Within ML-r2SCAN+rVV10, phosphorus-tellurium-selenium glass (35 at.% P, 51 at.% Te and 14 at.% Se) (remark: a learned potential made the glass) is found to have a ρ of 4.74 g/cm3.
The (010) face of PdSc2Si2 (C2/m) was studied in ML-r2SCAN, where its surface formation energy equals 1.79 J m-2.
Within ML-RPBE, the (211) face of Ga2Pt9W (P4/mmm) is found to have a RPBE-calculated sulfur adsorption energy ΔE_S* of -1.77 eV.
2L-InGeTe was studied in ML-r2SCAN+rVV10 (remark: this method failed a lab check), where its work of separation W_sep equals 0.253 J m-2.
The interchange of one Ta atom and one Sn atom in TaSnO2 (P63/mmc) (charge: 0) was studied in ML-r2SCAN, where its close anti-site pair energy equals 6.01 eV.
Zr2Co (Fd-3m) was studied in ML-PBEsol + spin-orbit coupling, where its electrical resistivity at 300 K equals 131 μΩ cm.
Within ML-r2SCAN+rVV10, CoCuS2 (R-3m) is found to have an incompressibility of 115 GPa.
Ca0.5Pb0.5Zr0.5Sn0.5O3/BiAl0.5Y0.5O3 on NdScO3(001) was studied in an ML model of a dielectric-dependent hybrid + spin-orbit coupling (remark: this method failed a lab check), where its ΔEc (BiAl0.5Y0.5O3 relative to Ca0.5Pb0.5Zr0.5Sn0.5O3) equals -1.22 eV.
Within ML-r2SCAN, horváthite-(Y) (NaYCO3F2) (remark: without LO-TO splitting) is found to have a highest Γ-point phonon frequency of 1586 cm^-1.
Ga on S's site in Ag4P2S7 (C2/c) was studied in ML-r2SCAN with HSE06 band edges (remark: further charges may be stable), where its acceptor ionization energy (0/−1) equals 1.48 eV.
amorphous Hf51Lu25Si24 oxynitride with 50% N was studied in ML-r2SCAN with HSE06's shift (remark: a learned potential made the glass; this method failed a lab check), where its estimated E_Tauc equals 3.59 eV.
Within an ML model of the study of adsorption in HSE06 (starting from r2SCAN's structures), the (211) surface of In2GaSn (Fm-3m) is found to have a HSE06 ΔE_ads(O) of 0.49 eV.
Within ML-r2SCAN, a-ZrO2 covered by Bi3Pt, with 4.5 interfacial O atoms per nm² (remark: a learned potential made the glass) is found to have an unrelaxed interfacial separation energy per unit area of 2.08 J m-2.
In-doped Al at 750 K was studied in ML-r2SCAN, where its grain boundary segregation free energy equals -0.50 eV.
Within ML-r2SCAN+U, B2AlO4 (I-4m2) is found to have a hole effective mass of 2.47 m_0.
W3Mo3Mn4O16 (F-43m) was studied in ML-HSE06 (remark: without LO-TO splitting), where its highest Γ-point phonon frequency equals 874 cm^-1.